Output of a DFT surrogate

According to ML-r²SCAN+rVV10 with HSE06 band edges, a substitutional aluminum impurity at the zinc site in ordered ZnTe0.5Se0.5 (space group R3m) (remark: further charges may be stable) has a (+1/0) donor level above the valence band of 1.52 eV.
According to ML-r²SCAN with HSE06 band edges, Lu on Ag's site in Ag10Si4O13 (space group P-1) (remark: further charges may be stable) has a (+1/0) donor level above the valence band of 1.59 eV.
At the ML-DD-RSH-CAM level, interstitial H in In2Ga3N5 (space group P21) (remark: further charges may be stable) shows a (+1/0) donor level above the valence band of 2.01 eV.
At the ML-DD-RSH-CAM level, F vacancy in Sr2HfZrF12 (space group Fd-3m) (remark: further charges may be stable) shows a (+1/0) donor level above the valence band of 8.97 eV.
According to ML-HSE, a substitutional sulfur impurity at the oxygen site in zinc pyrovanadate (Zn2V2O7) (space group C2/c) (remark: further charges may be stable) has a (+1/0) donor level above the valence band of 1.35 eV.
At the ML-r²SCAN with HSE06 band edges level, H on Te's site in Sr3TeO2 (space group P-3m1) (remark: further charges may be stable) shows a (+1/0) donor level above the valence band of 1.69 eV.
At the ML-HSE level, Te on As's site in Zn3(AsO4)2 (space group P21/c) (remark: further charges may be stable) shows a (+1/0) donor level above the valence band of 3.53 eV.
At the ML-HSE level, substitutional bromine in elemental selenium (Se) (space group P3121) (remark: further charges may be stable) shows a (+1/0) donor level above the valence band of 0.62 eV.